Source of all values: a machine-learned model estimating the named method's output, not calculations or measurements. Some random noise has been added.

Applied to S on Si's site next to Sc on Si's site in diamond cubic Si (Fd-3m), ML-hybrid DFT (HSE06) gives the pair binding energy for neutral pair from neutral constituents (energy cost of separating the pair) as 2.8 eV.
With ML-r²SCAN+rVV10, the relaxed interfacial work of separation for Ag(111) on C-terminated tungsten carbide-structured WC(0001) with fluorine at a dose of 2.0e14 cm^-2 trapped beneath the film (remark: this method has passed no lab check, and failed one on pairs that react) is 1.95 J m⁻².
The ML-DFT (r2SCAN) number for the segregation energy of a single oxygen interstitial at the interface between Ir and Si(110) (remark: an idealized interface) is -0.5 eV.
Turning to anti-rutile-structured Ti2N(101) coated with Bi(0001), with 0.57 ML of chlorine at the boundary (remark: not checked against measurements), the ML-DFT (r2SCAN) relaxed separation energy per unit area amounts to about 0.5 J m⁻².
